Estimates, from a fitted model

# ML-estimated bulk modulus B [GPa]; ML-estimated atomic volume [Å³]; ML-estimated energy of formation [eV/atom]
Ca1 Cu2 In2 Mn1 O8 = 170 11.0 -1.81
Cs8 Ga4 S1 Se10 Sn1 = 17.4 36 -1.20
Cl2 Co1 Hg2 S2 = 26.7 24 -0.62
Nb₀.₃Zr₀.₇C₀.₉₄ = 238 12.5 -1.00
Ge1 In1 La1 = 66 26 -0.69
Ti₃Si₀.₈Ge₀.₂C₂ = 180 12.0 -0.90
Sr3Gd2CrSb2O6 = 77 18.7 -2.70
Cl1 O8 = 9.7 15.3 0.04